- film of CuSe2(001) on BaS3(100): ML-r2SCAN+rVV10 with HSE06 band edges (remark: this method failed a lab check) n-type Schottky barrier 1.4 eV
- Ca3Al2Ge4 in C2/m: ML-r²SCAN K0 55 GPa
- Ca3Ir4Si4 in I-43m: ML-r²SCAN predicted band gap 0.0 eV
- melt-quenched amorphous Ga–Si–Te (37 at.% Ga, 14 at.% Si and 49 at.% Te): ML-r2SCAN+rVV10 (remark: a learned potential made the glass) modulus of elasticity 36 GPa
- BaCd on amorphous ZrO2 with 4.5 O/nm² between them: ML-r²SCAN (remark: a learned potential made the glass) unrelaxed work of separation 3.0 J/m^2
- rhombohedral Ga2O3(0001)/AlN(11-20) interface: ML-r2SCAN+rVV10 with HSE06 band edges hole barrier from the film into the substrate -1.5 eV
- a-Ti–Sn–Ge–Si (59 at.% Ti, 9 at.% Sn, 14 at.% Ge and 18 at.% Si): ML-r²SCAN (remark: a learned potential made the glass) total dielectric constant (electronic + ionic) 18
- RhCuAuIn in Pmmm: ML-r²SCAN modulus of rigidity 61 GPa